Estimates, from a fitted model

Columns: ML-estimated enthalpy of formation [eV/atom]; ML-estimated melting point T_m [K]; ML-estimated thermal conductivity [W/m·K]
Ge5 O14 W2 Y2: -2.20 1500 3.6
Ho$_{2.4}$CoSe$_{10.6}$ [P6$_3$/mmc, No. 194]: -0.99 1100 1.2
Os1 Sc1: -0.46 2400 75
Ca5Bi3: -0.94 1600 1.5
Cs3 Mo1 N3: -0.47 930 1.3
PtBr2: -0.32 680 3.8
LaCu$_{0.384}$Na$_{0.016}$Te$_2$ [Pbcm, No. 57]: -1.39 1600 0.9
I1 In1 O2: -1.28 1300 4.5
Ga1 H3 [R$\bar{3}$c, No. 167]: 0.18 260 5.5
HfAl1.13Zn1.87: -0.42 1500 49
TaLa$_{0.03}$Se$_2$ [P$\bar{6}$m2, No. 187]: -0.92 1700 4.4
F2 Mo1: -2.21 1100 3.9
C1 Ge1: 0.12 2000 536
Sc5Zr3O8: -3.29 2500 7.3
Ce1 Mn2: -0.13 1200 5.5
BrP: -0.33 380 2.1
Mo$_{0.8}$Pd$_{1.2}$: -0.08 1800 34
Au1 O1: -0.02 1000 8
Ag2 Ca1 F7 Fe1: -2.50 910 1.0
Ba1 Nb1: 0.19 1200 11
Cd1 Cl4 K2: -1.91 820 1.2
Mn8V: -0.11 1500 10
Br4 Na2 Pd1: -1.27 680 1.0
Ca2 P2 S7: -1.15 1100 1.5